Machine-learning estimates, not calculations

Formula	Functional	Remark	Work per unit area to separate the interface into two free surfaces [J/m2]
NdTe(100)/Mg(10-10)	estimated r2SCAN+rVV10	-	0.91
TiAl(101)/Ti₂AlC(0001)	estimated r2SCAN+rVV10	-	4.06
TbMg(110)/hexagonal GaN(11-20)	estimated r2SCAN+rVV10	this method failed a lab check: work of separation	2.48
Ru(10-10)/MgAu(100)	estimated r2SCAN+rVV10	-	3.31
SrRuO₃(010)/CoGa(110)	estimated r2SCAN+rVV10	-	2.4
Im-3 IrAs3(110) on Pn-3m Cu2O(110)	estimated r2SCAN+rVV10	-	1.67
HgIn(01-12)/ThIr₅(10-10)	estimated r2SCAN+rVV10	-	2.52
SrGeTeO₆(11-20)/RuAs₂(010)	estimated r2SCAN+rVV10	-	1.68
Pd₇Se₂(100)/Ti₃Se₄(10-10)	estimated r2SCAN+rVV10	-	2.09
I4/mmm TiGa3(112) on P2/c InNbO4(110)	estimated r2SCAN+rVV10	this method failed a lab check: work of separation	1.43
Ir₃Ge₇(110)/MgSc₂S₄(110)	estimated r2SCAN+rVV10	this method failed a lab check: work of separation	1.03
CaCN₂(11-20)/CaNb₂O₆(100)	estimated r2SCAN+rVV10	-	1.24
6H SiC(0001)A/Ba₃Nb₂O₈(0001)	estimated r2SCAN+rVV10	-	2.28
cubic CuI(110)/SrY₂O₄(001)	estimated r2SCAN+rVV10	-	0.57
P-4m2 HgCdTe2(001) [zincblende (100)] on P-3m1 SrMg2Bi2(10-11)	estimated r2SCAN+rVV10	-	0.55
GeSb₂Te₄(0001)/tetragonal HfO₂(100)	estimated r2SCAN+rVV10	-	0.45
Sb(0001)/AuZn(110)	estimated r2SCAN+rVV10	-	0.85
Pd₇Se₂(001)/Nb(110)	estimated r2SCAN+rVV10	-	4
I41md NbP(001) on Fd-3m ScNi2(110)	estimated r2SCAN+rVV10	-	4.73
WSi₂(101)/LaOBr(001)	estimated r2SCAN+rVV10	this method failed a lab check: work of separation	0.24
SrHg(100)/NbGa₃(112)	estimated r2SCAN+rVV10	-	1.82
ZrN(100)/PdGa(100)	estimated r2SCAN+rVV10	-	1.93
ScGe(001)/ZrTe(10-10)	estimated r2SCAN+rVV10	-	0.88
Cu₂MgSiS₄(010)/hexagonal ZnS(10-10)	estimated r2SCAN+rVV10	-	0.56